Machine-learning estimates for real and hypothetical materials (not first-principles results):

We ran ML-r2SCAN+rVV10 shifted to the HSE06 gap on NLi₄LiS₂O₇ (P2₁/c, No. 14) and found that its α at 589 nm (direct transitions only) is 0.0 per μm.
When Cs3NaHf2S6 (C2/m) is calculated with ML-r2SCAN+rVV10 shifted to the HSE06 gap, the α at 589 nm (direct transitions only) is 0.0 per μm.
We ran ML-r2SCAN+rVV10 shifted to the HSE06 gap on ZnAgKCl₄ (P2₁/m, No. 11) and found that its α at 589 nm (direct transitions only) is 0.0 per μm.
When ZnGaIO6 (P42nm) is calculated with ML-r2SCAN+rVV10 shifted to the HSE06 gap, the α at 589 nm (direct transitions only) is 0.0 per μm.
We ran ML-r2SCAN shifted to the HSE06 gap on K2(UO2)2(SO4)3 (P-421m) and found that its α at 589 nm (direct transitions only) is 0.0 per μm.
When Sr3ScInSb4 (Cc) is calculated with ML-r2SCAN shifted to the HSE06 gap, the α at 589 nm (direct transitions only) is 19.2 per μm.
When Ti₂K₂S₅ (C2/c, No. 15) is calculated with ML-r2SCAN shifted to the HSE06 gap, the α at 589 nm (direct transitions only) is 0.3 per μm.
We ran ML-r2SCAN+rVV10 shifted to the HSE06 gap on Nb₃Hf₄Sr₃Cs₃S₂₂ (P2₁/m, No. 11) and found that its α at 589 nm (direct transitions only) is 0.1 per μm.
When TiGaBiSrO₆ (R3, No. 146) is calculated with ML-r2SCAN+U shifted to the HSE06 gap, the α at 589 nm (direct transitions only) is 0.0 per μm.
When WAlSr₂O₆ (Fm-3m, No. 225) is calculated with ML-r2SCAN+U shifted to the HSE06 gap, the α at 589 nm (direct transitions only) is 0.6 per μm.
When Na3Bi2(BO3)3 (Amm2) is calculated with ML-r2SCAN shifted to the HSE06 gap, the α at 589 nm (direct transitions only) is 0.0 per μm.
We ran ML-r2SCAN+rVV10 shifted to the HSE06 gap on NaBaBi (P-62m) and found that its α at 589 nm (direct transitions only) is 22.4 per μm.
When Sr3MgPa2S9 (P4/m) is calculated with ML-r2SCAN shifted to the HSE06 gap, the α at 589 nm (direct transitions only) is 0.0 per μm.
We ran ML-r2SCAN+rVV10 shifted to the HSE06 gap on K₈Sb₂Se (Immm, No. 71) and found that its α at 589 nm (direct transitions only) is 9.3 per μm.
We ran ML-r2SCAN shifted to the HSE06 gap on CaAsO₃ (C2/m, No. 12) and found that its α at 589 nm (direct transitions only) is 0.0 per μm.
When Th₄Ce₃O₁₄ (R-3, No. 148) is calculated with ML-r2SCAN+rVV10 shifted to the HSE06 gap, the α at 589 nm (direct transitions only) is 0.0 per μm.